IrLaPd6 (space group Pmmn, #59) by ML-DFT-HSE06 → predicted band gap 0.00 eV
Ge2Li6O7 (space group P2_1/c, #14) by ML-DFT-HSE06 → predicted band gap 5.76 eV
Ac2Cs4La4O13Te (space group P-31m, #162) by ML-DFT-HSE06 → predicted band gap 3.24 eV
ZnCoSi2O6 (space group C2/c) by ML-DFT-HSE06 → predicted band gap 4.49 eV
Mg2N3Ta (space group I4/m, #87) by ML-DD-r2SCANH with spin-orbit coupling → predicted band gap 4.02 eV
Br2S2Tc (space group P2_1/c, #14) by ML-DFT-HSE06 → predicted band gap 2.28 eV
Cs2NaAmBr6 (space group Fm-3m) by ML-DFT-HSE06 → predicted band gap 2.50 eV
SrMgAuO3 (space group Pnma) by ML-DFT-HSE06 → predicted band gap 1.62 eV
AsBaLi (space group P-6m2, #187) by ML-DFT-HSE06 → predicted band gap 1.17 eV
C6H6CrN4S2 (space group Cc, #9) by ML-DFT-HSE06 → predicted band gap 2.88 eV
P4Sr (space group P2_1/c, #14) by ML-DFT-HSE06 → predicted band gap 1.14 eV
Al2O9P2Rb2 (space group P-1, #2) by ML-DFT-HSE06 → predicted band gap 6.64 eV